a-As$_{39}$Sb$_5$S$_{56}$ (at.%) by an ML model of a learned potential -> density 3.19 g/cm³
a-Si$_{0.53}$Sc$_{0.47}$O$_{1.03}$N$_{0.49}$ by an ML model of a learned potential -> density 3.20 g/cm³
a-Sb$_{37}$S$_{63}$ (at.%) by an ML model of a learned potential -> density 3.96 g/cm³
a-Si$_{15}$As$_{31}$S$_{54}$ (at.%) by an ML model of a learned potential -> density 2.51 g/cm³
a-Si$_{15}$Se$_{41}$S$_{44}$ (at.%) by an ML model of a learned potential -> density 2.69 g/cm³
amorphous Si53Sr30Ta17 oxynitride with 14% N by an ML model of a learned potential -> density 4.13 g/cm³
amorphous Mg43Si30La24Ti3 oxynitride with 5% N by an ML model of a learned potential -> density 3.96 g/cm³
a-Ge$_{32}$As$_9$Se$_{59}$ (at.%) by an ML model of a learned potential -> density 4.25 g/cm³
a-Ge$_{33}$As$_{19}$Se$_{48}$ (at.%) by an ML model of a learned potential -> density 4.45 g/cm³
a-Ga$_{40}$Si$_8$Sb$_4$Te$_{48}$ (at.%) by an ML model of a learned potential -> density 4.94 g/cm³
a-Ga$_{11}$Ge$_6$Te$_{41}$Se$_{42}$ (at.%) by an ML model of a learned potential -> density 4.96 g/cm³
a-SiO$_2$–Al$_2$O$_3$–Ta$_2$O$_5$ (82.4 mol% SiO$_2$, 11.2 mol% Al$_2$O$_3$, 6.5 mol% Ta$_2$O$_5$) by an ML model of a learned potential -> density 2.80 g/cm³
a-SiO$_2$–Y$_2$O$_3$–Ta$_2$O$_5$ (71.8 mol% SiO$_2$, 22.4 mol% Y$_2$O$_3$, 5.8 mol% Ta$_2$O$_5$) by an ML model of a learned potential -> density 3.84 g/cm³
a-Si$_{0.95}$Al$_{0.05}$O$_{1.64}$N$_{0.22}$ by an ML model of a learned potential -> density 2.34 g/cm³
a-Ge$_{21}$As$_6$Sb$_{10}$Te$_{16}$Se$_{47}$ (at.%) by an ML model of a learned potential -> density 4.65 g/cm³
a-Ta$_2$O$_5$–MgO (44.9 mol% Ta$_2$O$_5$, 55.1 mol% MgO) by an ML model of a learned potential -> density 6.09 g/cm³
amorphous Te88Sc12 oxynitride with 29% N by an ML model of a learned potential -> density 4.68 g/cm³
a-MgO–SiO$_2$–Al$_2$O$_3$ (50.3 mol% MgO, 40.4 mol% SiO$_2$, 9.3 mol% Al$_2$O$_3$) by an ML model of a learned potential -> density 2.68 g/cm³
a-Y$_2$O$_3$–SiO$_2$–Al$_2$O$_3$–Ta$_2$O$_5$ (25 mol% Y$_2$O$_3$, 38.7 mol% SiO$_2$, 19.4 mol% Al$_2$O$_3$, 16.9 mol% Ta$_2$O$_5$) by an ML model of a learned potential -> density 4.73 g/cm³
a-La$_2$O$_3$–MgO–SiO$_2$ (33.3 mol% La$_2$O$_3$, 48 mol% MgO, 18.7 mol% SiO$_2$) by an ML model of a learned potential -> density 4.94 g/cm³
amorphous Si89Sc11 oxynitride with 17% N by an ML model of a learned potential -> density 2.50 g/cm³
amorphous Ta52Si27Ti12Cr9 oxide by an ML model of a learned potential -> density 4.90 g/cm³
a-Si$_8$As$_{18}$Te$_{42}$Se$_{32}$ (at.%) by an ML model of a learned potential -> density 4.69 g/cm³
amorphous Si11Se71S18 by an ML model of a learned potential -> density 3.39 g/cm³
a-Al$_6$Ge$_{21}$Te$_{20}$Se$_{53}$ (at.%) by an ML model of a learned potential -> density 4.34 g/cm³
amorphous As38Se17S45 by an ML model of a learned potential -> density 3.30 g/cm³
a-SiO$_2$–Al$_2$O$_3$–TiO$_2$–Sc$_2$O$_3$ (59.8 mol% SiO$_2$, 14 mol% Al$_2$O$_3$, 18.3 mol% TiO$_2$, 7.9 mol% Sc$_2$O$_3$) by an ML model of a learned potential -> density 2.65 g/cm³
amorphous Si67La17Y16 oxide by an ML model of a learned potential -> density 3.45 g/cm³
amorphous Ge26As6Te10Se58 by an ML model of a learned potential -> density 4.22 g/cm³
amorphous Si67Al33 oxynitride with 35% N by an ML model of a learned potential -> density 2.71 g/cm³
a-SiO$_2$–Ta$_2$O$_5$–MgO (81.4 mol% SiO$_2$, 13 mol% Ta$_2$O$_5$, 5.6 mol% MgO) by an ML model of a learned potential -> density 3.38 g/cm³
a-Ga$_{0.66}$Sr$_{0.34}$O$_{1.16}$N$_{0.11}$ by an ML model of a learned potential -> density 4.28 g/cm³